- In0.4375Al0.25Ga0.3125As0.5P0.5/In0.625Al0.375As0.8125Sb0.1875 on InP(001): ML-HSE06 + spin-orbit coupling (remark: this method failed a lab check) electron barrier from the first layer into the second layer -0.13 eV
- a-SiO$_2$/a-HfO$_2$ interface with Sm–Ta oxide interlayer (cation ratio 75:25): ML-r²SCAN (remark: a learned potential made the glass; this method failed a lab check; the HfO2 is largely crystalline) change in threshold voltage -0.357 V
- K3Rb3Ag2S4 in I4cm: ML-r2SCAN+rVV10 (remark: without LO-TO splitting) highest Γ-point phonon frequency 314 cm-1
- orthorhombic Ag$_5$SbS$_4$ (010) on top of cubic yttrium nitride (100): ML-r2SCAN+rVV10 with HSE06 band edges hole barrier from the film into the substrate -0.52 eV
- BaSr$_2$Dy$_2$Cr$_4$Se$_{12}$O$_{36}$ in P$\bar{1}$: ML-r2SCAN+U hole effective mass 16.9 m_0
- Ir8OTe4Bi3 in R-3m: ML-r²SCAN plasma frequency ω$_p$ 3.36 eV
- vanadium ditelluride/α-In$_2$Se$_3$ monolayer (octahedral indium down): ML-r2SCAN+rVV10 W$_{ad}$ (unrelaxed) 0.26 J/m^2
- Ba$_2$Al$_2$O$_5$ in P4/mmm: ML-HSE estimated band gap 2.80 eV
- LiAc$_2$NbO$_6$ in R3m: ML-HSE high-frequency dielectric constant ε$_∞$ 4.20
- BeInAlSe$_4$ in I$\bar{4}$: ML-r²SCAN (remark: without LO-TO splitting) highest Γ-point phonon frequency 487 cm-1
- Ca$_3$Ga$_4$Ge$_6$ in C2/m: ML-r²SCAN formation energy from the elements -0.41 eV per atom
- SrMnAl$_4$ in Pmma, (021) surface plane: ML-r²SCAN WF 3.54 eV